Approximate values from a learned model for known or invented materials (not first-principles results):

Formula, Symmetry, Method, Static permittivity
Bi₂ZnO₆, "P-31m, no. 162", ML-r2SCANh, 18.4
La₃GdB₁₆Ir₁₂O₄₈, "C2, no. 5", ML-r2SCAN and HSE06, 10.0
Zr₄CaBa₃O₁₂, "P1, no. 1", ML-r²SCAN, 48.3
HgMgTe₂, "P2/c, no. 13", ML-r2SCAN and r2SCAN+rVV10, 15.6
lanthanum yttrium oxide (LaYO₃), "Ibca, no. 73", ML-HSE, 15.7
Sn₂Ca₃Sr, "Pmc2₁, no. 26", ML-r²SCAN, 23.8
Bi₄Ti₃O₁₂, "I-43d, no. 220", ML-r²SCAN, 19.0
Ba2ZnTeS5, Cmc21, ML-r2SCAN and r2SCAN+rVV10, 29.5
PbLiAs₃O₉, "P-1, no. 2", ML-r2SCANh, 13.3
InZn₃CuS₅, "P1, no. 1", ML-r²SCAN, 9.3
Ac2Pu2TiZnO10, P1, "ML-r2SCAN+U, with HSE06's ε∞", 23.7
potassium fluoride (KF), "Fm-3m, no. 225", ML-r²SCAN, 5.49
PuInSc₂O₈, "R3, no. 146", ML-r²SCAN, 21.4
FrTaAs₂O₈, "C2/m, no. 12", ML-r²SCAN, 11.3
Nb₂MnCu₂O₈, "C2/c, no. 15", "ML-r2SCAN+U, with HSE06's ε∞", 19.7
WCoCr₂O₆, "C2/c, no. 15", ML-r2SCAN+U and PBEsol+U, 15.1
InNiK₂F₇, "P2₁, no. 4", ML-r2SCAN+U and HSE06, 6.8
SrGaSbO5, Pbam, "ML-r2SCAN, with HSE06's ε∞", 10.3
CoZn₃B₆PO₁₂, "R3m, no. 160", ML-r²SCAN, 8.3
Ni₆TiSc₅Sb₃O₂₃, "R3, no. 146", ML-r²SCAN, 14.9
In₂ZnMg₆Se₂S₈, "P1, no. 1", ML-r2SCAN and r2SCAN+rVV10, 7.2
RbLiBAsO6, C2221, ML-r²SCAN, 5.63
CrZn₂SrN₄, "Pmn2₁, no. 31", ML-r²SCAN, 16.6
lanthanum fluorosulfide (LaSF), "P-1, no. 2", ML-r²SCAN, 16.2